VOSe in P2/m; ML-r2SCAN+rVV10; ΔH_f: -1.65 eV atom⁻¹
amorphous Gd2O3 on In2AsP; ML-r2SCAN with hybrid band edges (remark: a learned potential made the glass; this method failed a lab check); band offset CBM(Gd2O3) − CBM(In2AsP): 2.63 eV
Si0.71875Ge0.28125/Si on GaAs(001); ML-HSE06 with spin–orbit coupling (remark: this method failed a lab check); band offset VBM(Si0.71875Ge0.28125) − VBM(Si): 0.15 eV
EuBS3O12 in C2/c; ML-HSE06; high-frequency relative permittivity: 2.65
a-(SiO2)0.715(B2O3)0.212(TiO2)0.073; ML-r2SCAN+rVV10 (remark: a learned potential made the glass); density: 2.15 g/cc
a-(SiO2)0.738(SrO)0.193(La2O3)0.07; ML-r2SCAN+rVV10 (remark: a learned potential made the glass); energy of formation: -3.18 eV atom⁻¹
Ga4Co5Fe(10-10) surface in R-3m; ML-r2SCAN; work function φ: 4.59 eV
film of KMgF3 (100) on YF3 (010); ML-r2SCAN+rVV10 with HSE06 band edges; band offset VBM(KMgF3) − VBM(YF3): 0.67 eV
OsIr3Ag2CuCe2(010) surface in Pmm2; ML-r2SCAN; work function φ: 3.84 eV
AlGaN2 (000-1) covered by PdTe2; ML-r2SCAN with HSE06 band edges (remark: this method failed a lab check); Schottky barrier Φ_n: 2.79 eV
Os (0001)/SiC (110) (zinc blende structure); ML-r2SCAN+rVV10 (remark: this method failed a lab check); interfacial cleavage energy: 4.00 J m⁻²
Ba7La3Pd8 in Pnma; ML-r2SCAN; unscreened plasma frequency: 1.65 eV